A fitted model's guesses for possibly hypothetical materials (not first-principles results)

YCoTeSe6 (space group P-31c, no. 163)
functional: ML-hybrid DFT (HSE06)
ε∞: 13

Sc4Cd6Se3S9 (space group P1)
functional: ML-r2SCAN and r2SCAN+rVV10
ε∞: 6.5

rubidium thallium bromide (RbTl5Br6) (space group C2/m, no. 12)
functional: ML-r2SCAN and r2SCAN+rVV10
ε∞: 4.2

zinc cadmium indium oxide (ZnCd3In8O16) (space group P21, no. 4)
functional: ML-r2SCAN and r2SCAN+rVV10
ε∞: 4.4

titanium ruthenium selenide (TiRuSe) (space group F-43m, no. 216)
functional: ML-DFT (r2SCAN)
high-frequency dielectric constant ε∞ (r2SCAN): 19

Rb2PuO2Cl4 (space group C2/m, no. 12)
functional: ML-hybrid DFT (HSE06)
ε∞: 2.7

calcium magnesium fluoride (CaMg2F6) (space group I4/mmm, no. 139)
functional: ML-hybrid DFT (HSE06)
ε∞: 2.0

NH4H2PO2 (space group Cmme)
functional: ML-hybrid DFT (HSE06)
ε∞: 2.3

Mg3InSb5Se6S6 (space group Cm, no. 8)
functional: ML-hybrid DFT (HSE06)
ε∞: 8

Li2GeSe3 (space group C2/m, no. 12)
functional: ML-hybrid DFT (HSE06)
ε∞: 7.4

BaCuBSe3 (space group Pm)
functional: ML-hybrid DFT (HSE06)
ε∞: 5.2

ordered FeTe0.75Se0.25 (space group P1, no. 1)
functional: ML-hybrid DFT (HSE06)
ε∞: 11

Hf2Mg5Ti3O15 (space group Ama2)
functional: ML-r2SCAN and r2SCAN+rVV10
ε∞: 4.1

Ga3In2As5 (space group C2)
functional: ML-HSEsol
ε∞: 11

silver scandium aluminum oxide (Ag2ScAlO4) (space group R-3c, no. 167)
functional: ML-DFT (r2SCAN)
ε∞: 5.4

BaSiF6 (space group R-3m, no. 166)
functional: ML-DFT (r2SCAN)
high-frequency dielectric constant ε∞ (r2SCAN): 2.2

calcium erbium oxide (Ca3Er4O9) (space group R32, no. 155)
functional: ML-DFT (r2SCAN)
ε∞: 3.7

LaSF (space group P4/nmm)
functional: ML-DFT (r2SCAN)
ε∞: 5.2

Li4NCl (space group P-4m2, no. 115)
functional: ML-r2SCAN and HSE06
ε∞: 3.6

BiCu3O2(SeO3)2Br (space group Pmmn, no. 59)
functional: ML-hybrid DFT (HSE06)
ε∞: 4.2

Rb4Mn3TlF14 (space group P4/n)
functional: ML-r2SCAN+U and HSE06
ε∞: 2.4

K2S (space group Fm-3m)
functional: ML-DFT (r2SCAN)
ε∞: 2.9

AcTc2O8I (space group P-3m1, no. 164)
functional: ML-hybrid DFT (HSE06)
ε∞: 3.2

beryllium sulfide (BeS) (space group Imm2, no. 44)
functional: ML-hybrid DFT (HSE06)
ε∞: 4.8